compound	space group	system	functional	remark	result
a-Ga0.7Lu0.3O1.5/GaN interface	-	-	ML-r2SCAN with hybrid band edges	a learned potential made the glass; this method failed a lab check	electron barrier 0.7 eV
Nb2MoO5I6 (401)	C2	-	ML-r2SCAN+D4	-	surface energy 0.1 J/m²
CaYSc4O8	P21/m	-	ML-HSE06	-	estimated band gap 0.0 eV
hexagonal WC(10-11) on a cubic Ge(110) substrate, fit 3	-	-	ML-r2SCAN+rVV10	this method failed a lab check	work of separation 2.8 J/m²
cubic TaC(100) contact on tetragonal SnO2(100), fit 2	-	-	ML-r2SCAN+rVV10 with HSE06 band edges	this method failed a lab check	electron barrier -0.4 eV
hexagonal Li3P(0001)/trigonal ZrSe2(0001) interface	-	-	ML-r2SCAN+rVV10 with HSE06 band edges	-	valence offset (film less substrate) 0.4 eV
MgWO4	Pbcn	-	ML-r2SCAN	-	energy of formation -2.6 eV per atom
Ag2Ba2ZrS5	C2/m	(10-1) surface	ML-r2SCAN	-	ionization potential 4.8 eV
Zr35Ti36RhMg36	R-3m	-	ML-r2SCAN	-	estimated band gap 0.0 eV
amorphous silicon-antimony-tellurium-selenium (6 at.% Si, 33 at.% Sb, 25 at.% Te and 36 at.% Se)	-	-	an ML model of a learned potential	-	density 5.1 g/cm³
Cs4ZnSnBi2Te2	C2/m	-	ML-r2SCAN	-	mean lattice thermal conductivity with one isotope of each element at 300 K by the Boltzmann equation in r2SCAN 0.3 W/(m K)
Sr4Cu8Ge3SeO16	C2/c	-	ML-r2SCAN+rVV10	-	mean lattice thermal conductivity with one isotope of each element at 300 K by the Boltzmann equation in r2SCAN 1.5 W/(m K)